# Properties predicted by machine learning for known or invented materials

| Compound | Space group | Theory | Long-wavelength refractive-index anisotropy |
|---|---|---|---|
| Ba3CrN4 | Cccm | ML-r2SCAN shifted to the HSE06 gap | 0.06 |
| monoclinic Au3PtRb9Te11 | P21/m | ML-r2SCAN shifted to the HSE06 gap+SOC | 1.1 |
| Bi2ZnGeO6 | I4mm | ML-r2SCAN shifted to the HSE06 gap | 0.08 |
| tetragonal Ba4CsO20RbTa6 | P4/mmm | ML-r2SCAN shifted to the HSE06 gap | 0.03 |
| triclinic C11H12OS2 | P-1 | ML-r2SCAN shifted to the HSE06 gap | 0.5 |
| monoclinic Ac2MgO4 | C2/m | ML-r2SCAN shifted to the HSE06 gap | 0.04 |
| NaMn(SO4)2 | C2/m | ML-r2SCAN+U shifted to the HSE06 gap | 0.13 |
| orthorhombic Ba2Bi6O27SrTa6 | Immm | ML-r2SCAN shifted to the HSE06 gap+SOC | 0.05 |
| tetragonal Ba2Na2NiO2Te2 | I4/mmm | ML-r2SCAN shifted to the HSE06 gap | 0.18 |
| orthorhombic AlMg4N8Nb2Sc | Pmn21 | ML-r2SCAN shifted to the HSE06 gap | 0.09 |
| trigonal GaMn2Ni2O12W2 | P321 | ML-r2SCAN+U shifted to the HSE06 gap | 0.08 |
| tetragonal Ge6N20Si7Zr2 | I-4 | ML-r2SCAN shifted to the HSE06 gap | 0.024 |
| triclinic NiO2Se | P1 | ML-r2SCAN+U shifted to the HSE06 gap | 0.3 |
| monoclinic F8Mg2Tc | C2/m | ML-r2SCAN shifted to the HSE06 gap | 0.05 |
| monoclinic Na2O5Te2 | C2/c | ML-r2SCAN shifted to the HSE06 gap | 0.19 |
| monoclinic CuO12Ra6Ta2 | C2/m | ML-r2SCAN shifted to the HSE06 gap | 0.04 |
| orthorhombic F4GeRa | Pnma | ML-r2SCAN+rVV10 shifted to the HSE06 gap | 0.04 |
| triclinic FeH6NO8V2 | P-1 | ML-r2SCAN+U shifted to the HSE06 gap | 0.08 |
| AgCuCl6 | P-1 | ML-r2SCAN+rVV10 shifted to the HSE06 gap | 0.8 |
| monoclinic CsNaS3Ti | C2/c | ML-r2SCAN+rVV10 shifted to the HSE06 gap | 0.26 |
| orthorhombic CuFeO12Ta4 | Cmmm | ML-r2SCAN+U shifted to the HSE06 gap | 0.15 |
| MgCd3O4 | R-3m | ML-r2SCAN shifted to the HSE06 gap | 0.013 |
| CsAuSe | Cmcm | ML-r2SCAN+rVV10 shifted to the HSE06 gap | 0.4 |
| monoclinic GeIn3Li2O15Ta3 | C2/c | ML-r2SCAN shifted to the HSE06 gap | 0.05 |